Formula & Symmetry & System & Theory & Remark & Ionization potential [eV] \\
\hline
Y2CeVO6 & P21/c & (111) surface, from the bulk band edges & ML-HSE06 & - & 4.17 \\
SiSe2 & I-43m & (100) surface, from the bulk band edges & ML-HSE06 & - & 6.99 \\
(130) GaGdAl$_2$O$_6$ surface & No. 44 & from the bulk band edges & ML-r²SCAN & - & 7.13 \\
(120) TiP$_2$S$_6$ surface & No. 84 & from the bulk band edges & ML-HSE06 & - & 6.60 \\
(102) ErMn$_2$O$_4$I surface & No. 123 & from the bulk band edges & ML-r²SCAN & 4f levels left out & 5.17 \\
(001) CsLiThS$_3$ surface & No. 63 & from the bulk band edges & ML-r2SCAN+rVV10 & - & 5.14 \\
(311) Rb$_2$LiNbSe$_4$ surface & No. 70 & from the bulk band edges & ML-HSE06 & - & 5.55 \\
(103) AgSiTe$_2$ surface & No. 96 & from the bulk band edges & ML-r2SCAN+rVV10 & - & 5.31 \\
(10$\bar{1}$0) Sr$_3$Sc$_3$Ge$_2$SbO$_{14}$ surface & No. 150 & from the bulk band edges & ML-HSE06 & - & 7.97 \\
(10$\bar{1}$0) Sc$_3$BiAs$_4$S$_{16}$ surface & No. 174 & from the bulk band edges & ML-HSE06 & - & 6.77 \\
Ti6ReO14 & P-421m & (110) surface, from the bulk band edges & ML-HSE06 & - & 6.34 \\
(0001) LuAlTeO$_6$ surface & No. 163 & from the bulk band edges & ML-r²SCAN & - & 6.70 \\
(110) BaGaF$_5$ surface & No. 19 & from the bulk band edges & ML-r2SCAN+U & - & 9.18 \\
Ca2Cu3O4I2 & I4/mmm & (001) surface, from the bulk band edges & ML-HSE06 & - & 6.38 \\
Al7S10 & R32 & (11-26) surface, from the bulk band edges & ML-r²SCAN & - & 6.44 \\
(10$\bar{1}$1) ZnTe surface & No. 181 & from the bulk band edges & ML-HSE06 & - & 5.44 \\
(010) KV$_2$ClO$_8$ surface & No. 2 & from the bulk band edges & ML-HSE06 & - & 7.86 \\
(001) AgGa$_5$Se$_8$ surface & No. 111 & from the bulk band edges & ML-HSE06 & - & 5.45 \\
(010) Ca$_2$TaN$_3$ surface & No. 36 & from the bulk band edges & ML-r²SCAN & - & 3.57 \\
(010) Ba$_2$TiS$_4$ surface & No. 62 & from the bulk band edges & ML-r2SCAN+rVV10 & - & 5.97 \\
(210) Ce$_8$Hf$_2$SnPt$_2$O$_{24}$ surface & No. 5 & from the bulk band edges & ML-r2SCAN+U & - & 5.63 \\
(01$\bar{1}$1) Ga$_4$IrSO$_{12}$ surface & No. 150 & from the bulk band edges & ML-HSE06 & - & 8.03 \\
ZnMnO(AsO$_4$) & No. 62 & (100) facet, from the bulk band edges & ML-HSE06 & - & 7.65 \\
FrYTe2 & R-3m & (10-14) surface, from the bulk band edges & ML-r2SCAN+rVV10 & - & 4.42 \\